Surrogate-model predictions

When Se substituting N and migrating via a N vacancy in charge state +2 in cubic BN is calculated with ML-estimated r2SCAN, the migration energy is 6.32 eV.
We ran ML-predicted HSE06 on substitutional Ca on the Zr site directly beside a single Ni atom replacing Zr in monoclinic ZrO2 (P21/c) (remark: shallow levels aren't counted) and found that its thermodynamic -2/-3 level above the valence band is 2.11 eV.
When substitutional Ga on the Ti sublattice paired with a Sn_Ti substitution in anatase TiO2 is calculated with ML-predicted HSE06, the binding energy (positive if they attract) (Ga_Ti(+1) + Sn_Ti(0) → Ga_Ti–Sn_Ti(+1)) is 0.14 eV.
We ran ML-predicted HSE06 on the nearest-neighbour configuration of the Ge_C substitutional defect and an interstitial Cl atom in diamond and found that its charge-conserving binding energy for Ge_C(0) + Cl_i(+1) → Ge_C–Cl_i(+1) is 0.12 eV.
When interstitial W carrying total charge 0 in ZnTe (zinc-blende) is calculated with ML-predicted r2SCAN, the migration barrier is 1.03 eV.
When Mg substituting for Ga in the first coordination shell of one P atom in place of a host O atom in β-Ga2O3 is calculated with surrogate HSE06 (remark: shallow levels aren't counted), the thermodynamic 0/-1 level above the valence band is 3.06 eV.
When La on Mo's site next to Re on Mo's site in 2H-MoS2 (P63/mmc) is calculated with surrogate HSE06, the Fermi-level-dependent binding energy at the valence band's top is 0.3 eV.
When the Mo_Ga-Nb_Ga complex in zinc-blende GaP is calculated with ML-HSE06, the energy lowering upon pairing, Mo_Ga(0) + Nb_Ga(0) → Mo_Ga–Nb_Ga(0) is 0.33 eV.